Neural-network predictions for known or invented materials (not simulated directly):

We ran ML-r2SCAN on FAuAl in #129 and found that its imaginary part of the interband dielectric function at 1.25 eV is 6.

We ran ML-r2SCAN+rVV10 on CsLu6CoI12 in #148 and found that its mean vibrational frequency is 90 cm-1.

When cubic K2SnCl6 (110) on top of cubic InP (110) is calculated with ML-r2SCAN+rVV10, the minimum interfacial distance is 2.6 Å.

We ran ML-r2SCAN+rVV10 shifted to the HSE06 gap on Ni2H7NO3S in #14 and found that its birefringence Δn at 589 nm is 0.05.

We ran ML-r2SCAN on AlGa4Cu7P14Ru14 in #216 and found that its small-sphere absorption in water over the 400–700 nm range is 12 μm²/μm³.

We ran ML-r2SCAN on Sn2N in P-62m and found that its reflectivity at 550 nm is 56 %.

We ran ML-r2SCAN on SrBON in P21/c and found that its band gap pressure coefficient is 68 meV/GPa.

We ran ML-r2SCAN on BaSr3O4 in Pmn21 and found that its cohesive energy E_c is 5.1 eV/atom.

When SnRuF8 in C2/c is calculated with ML-r2SCAN+rVV10, the maximum atomic magnetic moment μ_max is 1.2 Bohr magnetons.

When CuSmFeSnO5 in #31 is calculated with ML-r2SCAN+U (remark: 4f moments left out), the magnetization is 0.00 T.

We ran ML-r2SCAN on CaLa4ThO8(NO3)2 in #2 and found that its α_e is 10.

When HgBeSi2N4 in #82 is calculated with ML-HSE06, the ρ is 6.4 g/cm3.

We ran ML-r2SCAN on Y5LaCa6 in #65 and found that its reflectivity at 633 nm is 62 %.

We ran ML-r2SCAN+rVV10 on amorphous aluminum hafnium oxynitride (Hf/(Al+Hf) = 0.19, N/(N+O) = 0.17) (remark: a learned potential made the glass) and found that its mean cation coordination number is 4.8.

When Zr4Rh in #87 is calculated with ML-r2SCAN, the C44 is 48 GPa.

We ran ML-HSE06 + SOC on the CdTe/Ga0.6875Al0.3125Sb heterojunction (substrate: GaSb(001)) and found that its predicted bandgap of CdTe is 1.1 eV.